# Approximate values from a learned model (not calculations)

CoOsGe (space group Fmmm, #69), (001)-oriented surface by ML-DFT (r2SCAN) => surface energy per unit area 1.71 J/m^2
YCu9Sn2 (space group P4/mbm, #127), (201)-oriented surface by ML-DFT (r2SCAN) => surface energy per unit area 1.37 J/m^2
Be2Al8Se7S7 (space group P2_1/c, #14), (100)-oriented surface by ML-DFT (r2SCAN) => surface energy per unit area 0.33 J/m^2
SrNbO3F (space group Pna2_1, #33), (001)-oriented surface by ML-DFT (r2SCAN) => surface energy per unit area 0.78 J/m^2
ScHf3Be4Ge4 (space group P-6m2, #187), (11-20)-oriented surface by ML-DFT (r2SCAN) => surface energy per unit area 1.99 J/m^2
Li4SrMn2S2 (space group P-3m1, #164), (0001)-oriented surface by ML-DFT (r2SCAN) => surface energy per unit area 0.35 J/m^2
K6Bi2O (space group C2/c), (11-3) surface by ML-r²SCAN+rVV10 => surface energy per unit area 0.33 J/m^2
RhIr3Ge2 (space group P-4m2, #115), (210)-oriented surface by ML-DFT (r2SCAN) => surface energy per unit area 1.92 J/m^2
Cs3Ba2SrBi3 (space group Amm2), (010) surface by ML-r²SCAN+rVV10 => surface energy per unit area 0.34 J/m^2
K3As2 (space group C2/c, #15), (10-1)-oriented surface by ML-r²SCAN+rVV10 => surface energy per unit area 0.32 J/m^2
Tc2Ge3 (space group Pbcn), (111) surface by ML-DFT (r2SCAN) => surface energy per unit area 1.61 J/m^2
SrMnNpO5 (space group P-1, #2), (01-2)-oriented surface by ML-r²SCAN+U => surface energy per unit area 0.76 J/m^2